Approximate values from a learned model for materials that may not exist (not first-principles results).

compound, space group, case, theory, remark, result
In0.125Ga0.875As/In0.5Al0.125Ga0.375As0.5P0.5 on GaAs(110), -, -, ML-HSE06 with spin–orbit coupling, this method failed a lab check, conduction band step from In0.125Ga0.875As to In0.5Al0.125Ga0.375As0.5P0.5 0.15 eV
copper zinc silicon sulfide (010)/tungsten disilicide (001) interface, -, -, ML-r2SCAN+rVV10, this method failed a lab check, ideal work of separation 1.12 J/m²
amorphous Si69Ti31 oxide, -, -, an ML model of a learned potential, -, ρ_mass 2.55 g cm⁻³
Co2 Nb1 Zn1, "Fm-3m, #225", -, ML-r²SCAN, -, ħω_p 3.73 eV
Cu7 Hf8 O32 Sb1, "Cm, #8", -, ML-r2SCAN+U+rVV10, -, estimated band gap 0.43 eV
La1 Rb1 Se2, "R-3m, #166", substitutional barium impurity at the rubidium site (Ba_Rb), ML-r2SCAN+rVV10 with HSE06 band edges, further charges may be stable, trap level Et − Ev (+/0) 2.90 eV
Ca1 Cd4 S5, "P3m1, #156", (11-20)-oriented surface, ML-r²SCAN, -, surface energy per unit area 0.43 J/m²
Fd-3m TiW(100) [bcc (100)] on C2/m MnNS3(001), -, -, ML-r2SCAN+rVV10 with HSE06 band edges, this method failed a lab check, barrier height ΦBn 0.44 eV
Br6 Cs1 Np1, "R-3m, #166", -, ML-r2SCAN+rVV10, -, effective hole mass 4.2 m_e
PtGa2/gallium arsenide (100) stack, -, -, ML-r²SCAN, -, interface energy 0.96 J/m²
As1 Mo1 S2 Se1 V1, "Amm2, #38", -, ML-r2SCAN+rVV10, without LO-TO splitting, highest-frequency Γ mode without LO–TO splitting 429 1/cm
Au3 Ga3 S1 Se2 Te3, "P212121, #19", -, ML-r²SCAN, -, estimated band gap 1.38 eV
As1 O4 Pb1 Sc1, "Pnma, #62", -, ML-r²SCAN, -, G-modulus 36.1 GPa
1L-WSe2/tantalum diselenide interface, -, -, ML-r2SCAN+rVV10, -, work of adhesion W_adh for rigid separation 0.32 J/m²
1L-PdSe2/palladium(111) interface, -, -, ML-r2SCAN+rVV10 with HSE06 band edges, this method failed a lab check, barrier height ΦBn 1.03 eV
ZnS, R3m, "Ir on Zn's site, in the growth that favours it most", ML-r2SCAN with HSE06 band edges, further charges may be stable, formation energy with the Fermi level at midgap 1.85 eV
"crystalline NbTiC2 deposited on a-HfO2, with 2 O/nm² at the interface", -, -, ML-r²SCAN, a learned potential made the glass; this method failed a lab check, WF_eff 5.40 eV
La0.5Y0.5ScO3/BiAl0.25Sc0.75O3 on SrSnO3(001), -, -, an ML model of a dielectric-dependent hybrid with spin–orbit coupling, this method failed a lab check, conduction band step from La0.5Y0.5ScO3 to BiAl0.25Sc0.75O3 -1.98 eV
Pt3Pb/diamond(110) stack, -, -, ML-r2SCAN with HSE06 band edges, this method failed a lab check, barrier height ΦBn 3.98 eV
Hg1 O7 Pb1 V2, "P21/c, #14", -, ML-HSE06, -, electronic contribution to the dielectric constant 4.41
1L-ZrS3/niobium nitride (100) interface, -, -, ML-r2SCAN+rVV10, -, work of adhesion W_adh for rigid separation 2.65 J/m²
Cs3NaW2O8, P-3m1, F on O's site, ML-HSE06, further charges may be stable, trap level Et − Ev (+/0) 4.30 eV
Cd1 O6 Sb2, "P42/mnm, #136", (101)-oriented surface, ML-r²SCAN, -, valence band maximum below the vacuum level 7.25 eV
Ca1 S16 Ti8, "P-3m1, #164", -, ML-r²SCAN, -, incompressibility 39.1 GPa